Machine-learning estimates, not calculations

| formula | method | remark | work of separation [J m-2] |
|---|---|---|---|
| Fm-3m Cu(110) on top of Cmcm Ta3N5(001) | ML-estimated r2SCAN+rVV10 | this method failed a lab check: work of separation | 2.32 |
| Ru(0001)–W-terminated W2B(001) (CuAl2 structure) interface | ML-estimated r2SCAN+rVV10 | this method has passed no lab check, and failed one on pairs that react | 6.23 |
| Fm-3m Al(100) on top of Fd-3m YPt2(100) | ML-estimated r2SCAN+rVV10 | - | 3.5 |
| I4/mcm CuAl2(110) on P6/mmm HfB2(0001) | ML-estimated r2SCAN+rVV10 | - | 4.02 |
| V(110) on Ti-ended Ti5Si3(0001) (Mn5Si3 structure) | ML-estimated r2SCAN+rVV10 | this method has passed no lab check, and failed one on pairs that react | 3.89 |
| Pm-3m CuAu3(110) on top of I-42d CuInS2(110) | ML-estimated r2SCAN+rVV10 | this method failed a lab check: work of separation | 1.58 |
| Cmcm ScGe2(021) on Pm-3m NiAl(110) | ML-estimated r2SCAN+rVV10 | - | 2.42 |
| P4/mmm CuAu(110) on top of P6/mmm YB2(10-11) | ML-estimated r2SCAN+rVV10 | - | 2.77 |
| Pnma NiSi(001) on top of I4/mmm Hf3Te2(001) | ML-estimated r2SCAN+rVV10 | - | 0.67 |
| Im-3m Mo(100) on top of Fm-3m KH(110) | ML-estimated r2SCAN+rVV10 | this method failed a lab check: work of separation | 1.12 |
| Pm-3m LuPd(100) on top of Pm-3m SmRh(100) | ML-estimated r2SCAN+rVV10 | - | 4.46 |
| P63/mcm Ti5Si3(10-10) on Pm-3m CsCl(110) | ML-estimated r2SCAN+rVV10 | this method failed a lab check: work of separation | 0.79 |
| P6_3/mmc MoTe2(0001) on top of I4_1/a HfGeO4(112) | ML-estimated r2SCAN+rVV10 | - | 0.52 |
| P4_2/nmc HfO2(101) on top of Fm-3m PbS(110) | ML-estimated r2SCAN+rVV10 | - | 0.63 |
| P4/nmm BiOI(001) on I4/mmm XeF2(101) | ML-estimated r2SCAN+rVV10 | - | 0.12 |
| Fd-3m NdMg2(100) on top of Cc Cu2SiS3(010) | ML-estimated r2SCAN+rVV10 | this method failed a lab check: work of separation | 1.95 |
| P4/mmm FePt(100) on top of Fd-3m ZrW2(100) | ML-estimated r2SCAN+rVV10 | - | 5.08 |
| P4/mmm TaRu(111) on top of I4_1/amd Mg2NF(001) | ML-estimated r2SCAN+rVV10 | this method failed a lab check: work of separation | 2.59 |
| Pm-3m TmMg(110) on top of Fm-3m NbN(100) | ML-estimated r2SCAN+rVV10 | - | 2.72 |
| P6_3/mmc Re(10-10) on top of P2_1/c Pb2O3(10-1) | ML-estimated r2SCAN+rVV10 | this method failed a lab check: work of separation | 3.54 |
| Pnma PtGe(001) on top of Fdd2 PdF4(110) | ML-estimated r2SCAN+rVV10 | this method failed a lab check: work of separation | 2.79 |
| Fm-3m Ir(110) on top of Pmmn Cu3Al(001) | ML-estimated r2SCAN+rVV10 | - | 4.4 |
| P6_3/mmc Be(0001) on top of F-43m GaAs(110) | ML-estimated r2SCAN+rVV10 | this method failed a lab check: work of separation | 1.27 |
| R-3m Cs2O(0001) on top of R-3 NaBiO3(0001) | ML-estimated r2SCAN+rVV10 | - | 0.76 |
| P6_3/mmc LiO(0001) on top of Pnma TcP3(100) | ML-estimated r2SCAN+rVV10 | - | 3.45 |
| P4_132 Ta3Al2C(110) on top of Fd-3m Lu2Ti2O7(110) | ML-estimated r2SCAN+rVV10 | this method failed a lab check: work of separation | 1.88 |
| Ia-3 La2O3(110) on top of Pm-3m RbAu(110) | ML-estimated r2SCAN+rVV10 | - | 0.91 |
| F-43m BeSe(111)A on Fm-3m Cs2SnCl6(111) | ML-estimated r2SCAN+rVV10 | - | 0.42 |
| P6/mmm TaB2(0001) on top of P6_3/mmc Mg(0001) | ML-estimated r2SCAN+rVV10 | - | 3.42 |
| Pm-3m Pd3Sn(100) on top of Pm-3m TbZn(110) | ML-estimated r2SCAN+rVV10 | - | 3.75 |
| P-3m1 Ta2C(0001) on P63/mmc Tb(0001) | ML-estimated r2SCAN+rVV10 | - | 3.37 |
| Fm-3m ThN(111) on top of Fm-3m KBr(100) | ML-estimated r2SCAN+rVV10 | this method failed a lab check: work of separation | 0.3 |